Estimates for ideal, clean interfaces

With ML-predicted r2SCAN+rVV10, we obtain for a RbTmO2(10-14)/RbSmSe2(10-14) stack a work of separation of 0.66 J/m².

With ML-predicted r2SCAN+rVV10, we obtain for a TaC(100)/FePd(101) stack a work of separation of 2.46 J/m².

Calculations on the WSi-terminated W5Si3(110)/Zr(0001) interface with ML-predicted r2SCAN+rVV10 (remark: this method has passed no lab check, and failed one on pairs that react) yield a work of separation of 4.33 J/m².

With ML-predicted r2SCAN+rVV10, we obtain for a K2PtS2(011)/BaTe3(001) stack a work of separation of 0.29 J/m².

Calculations on a Pt3Ge(101)/SrCaSi(001) stack with ML-predicted r2SCAN+rVV10 (remark: this method failed a lab check: work of separation) yield a work of separation of 2.68 J/m².

With ML-predicted r2SCAN+rVV10, we obtain for a Pd3Sn(111)/ZnSnF6(01-12) stack (remark: this method failed a lab check: work of separation) a work of separation of 0.39 J/m².

With ML-predicted r2SCAN+rVV10, we obtain for a TiIr3(100)/hexagonal NbN(10-10) stack a work of separation of 3.77 J/m².

With ML-predicted r2SCAN+rVV10, we obtain for a B13C2(0001)/ThP(100) stack a work of separation of 2.31 J/m².

With ML-predicted r2SCAN+rVV10, we obtain for Fm-3m SrO(100) on I4/mmm Ca4As2O(001) a work of separation of 0.68 J/m².

With ML-predicted r2SCAN+rVV10, we obtain for the LaInO3(001)/Ni(001) interface (remark: this method failed a lab check: a work of adhesion's change between two substrates) a work of separation of 2.1 J/m².

With ML-predicted r2SCAN+rVV10, we obtain for a ZrC(100)/SrGa2Te4(110) stack (remark: this method failed a lab check: work of separation) a work of separation of 0.68 J/m².

Calculations on a CoGe2(110)/hexagonal NbN(10-12) stack with ML-predicted r2SCAN+rVV10 yield a work of separation of 4.12 J/m².

Calculations on a V5Si3(101)/Al(110) stack with ML-predicted r2SCAN+rVV10 yield a work of separation of 3.3 J/m².

With ML-predicted r2SCAN+rVV10, we obtain for a SrMg(100)/CuAu3(110) stack a work of separation of 2.97 J/m².

Calculations on an Ir(100)/BaO(100) stack with ML-predicted r2SCAN+rVV10 (remark: this method failed a lab check: work of separation) yield a work of separation of 1.29 J/m².

Calculations on a W2C(010)/FeSn(10-10) stack with ML-predicted r2SCAN+rVV10 yield a work of separation of 3.49 J/m².

With ML-predicted r2SCAN+rVV10, we obtain for a Ti5Al2C3(0001)/MgAu(111) stack a work of separation of 3.11 J/m².

With ML-predicted r2SCAN+rVV10, we obtain for a SrSn(001)/Tm(10-11) stack a work of separation of 1.62 J/m².

Calculations on a Ti2N(110)/ZnV2O6(10-1) stack with ML-predicted r2SCAN+rVV10 (remark: this method failed a lab check: work of separation) yield a work of separation of 4.44 J/m².

Calculations on a Nb3Pt(110)/t-ZrO2(001) stack with ML-predicted r2SCAN+rVV10 (remark: this method failed a lab check: work of separation) yield a work of separation of 2.87 J/m².

Calculations on a Nb5Ge3(211)/Ni(100) stack with ML-predicted r2SCAN+rVV10 yield a work of separation of 4.19 J/m².

With ML-predicted r2SCAN+rVV10, we obtain for the BiOCl(001)/AgMg(110) interface (remark: this method failed a lab check: a work of adhesion's change between two substrates) a work of separation of 0.44 J/m².

Calculations on Im-3m Ir3Ge7(110) on Pm-3m CsPbBr3(110) with ML-predicted r2SCAN+rVV10 (remark: this method failed a lab check: work of separation) yield a work of separation of 0.85 J/m².

Calculations on a LaP(100)/CaHI(001) stack with ML-predicted r2SCAN+rVV10 yield a work of separation of 0.25 J/m².

With ML-predicted r2SCAN+rVV10, we obtain for I4/mmm TiAl3(112) on Cmcm Fe3Al2Si4(010) a work of separation of 2.69 J/m².

Calculations on Pm-3m FeNi3(111) on P63/mmc AgCoO2(0001) with ML-predicted r2SCAN+rVV10 (remark: this method failed a lab check: work of separation) yield a work of separation of 2.45 J/m².

With ML-predicted r2SCAN+rVV10, we obtain for a Hf5Te4(110)/VNi3(001) stack a work of separation of 2.52 J/m².

With ML-predicted r2SCAN+rVV10, we obtain for a Nb3Ge(111)/Co2MnSn(111) stack a work of separation of 4.84 J/m².

With ML-predicted r2SCAN+rVV10, we obtain for a Ni3Si(100)/Ba2PbO4(001) stack (remark: this method failed a lab check: work of separation) a work of separation of 1.88 J/m².

With ML-predicted r2SCAN+rVV10, we obtain for P4/nmm LaCuOS(001) on I-4 Cu2ZnSnSe4(100) a work of separation of 0.9 J/m².

With ML-predicted r2SCAN+rVV10, we obtain for a Pt(111)/TcP3(100) stack (remark: this method failed a lab check: work of separation) a work of separation of 3.24 J/m².

Calculations on a NbAs(001)/PtSi(100) stack with ML-predicted r2SCAN+rVV10 yield a work of separation of 3.61 J/m².